A machine-learned model estimated all of the following values to approximate the stated functional; they are not calculations or measurements. Some random noise has been added.

For Mo at an interstitial site bound to a monovacancy with one As substituted in its first shell in α-Ge (remark: all defects neutral), the ML-estimated DFT-HSE06 interstitial trapping energy is 3.5 eV.
The ML-estimated DFT-r2SCAN value of the relaxed work of separation (impurity left on the energetically preferred surface) for AgMg(110) on fluorite-structured CoSi<sub>2</sub>(111) with 8.2e14 atoms/cm² of O between them (remark: not checked against measurements) is 1.9 J m-2.
In the case of the Rh(001)/X1 oxyorthosilicate-structured La<sub>2</sub>SiO<sub>5</sub>(-101) interface after the addition of 7.6 atoms of Ti per square nanometre (remark: this method failed a lab check: a work of adhesion's change between two substrates), the relaxed adhesion energy (work per area to split the interface, minimized over which surface keeps the impurity) from ML-estimated r²SCAN+rVV10 is about 1.9 J m-2.
For the segregation energy (final minus initial energy as the dopant leaves the semiconductor interior for the best interface site) of an extra Pd atom between lattice sites at the plane of contact between TaNi<sub>2</sub> and Ge(111) (remark: an idealized interface), ML-estimated DFT-r2SCAN yields about -2.1 eV.
According to ML-estimated DFT-HSE06, the binding energy (positive if they attract) (between neutral defects) for the silver-strontium pair (Ag_i–Sr_Ge) in α-Ge equals 2.2 eV.
